formula	theory	remark	work of separation [J/m²]
AgNF3Cl bilayer	ML-r2SCAN+rVV10	this method failed a lab check	0.255
InGeSe bilayer	ML-r2SCAN+rVV10	this method failed a lab check	0.252
TaNi2Te2 bilayer	ML-r2SCAN+rVV10	this method failed a lab check	0.371
bilayer AlSe	ML-r2SCAN+rVV10	this method failed a lab check	0.224
bilayer CuBr(OH)	ML-r2SCAN+rVV10	this method failed a lab check	0.389
BaTa2F12 bilayer	ML-r2SCAN+rVV10	this method failed a lab check	0.299
KMn2Se4F7 bilayer	ML-r2SCAN+rVV10	this method failed a lab check	0.320
VTe2Br2 bilayer (space group No. 12)	ML-r2SCAN+rVV10	this method failed a lab check	0.240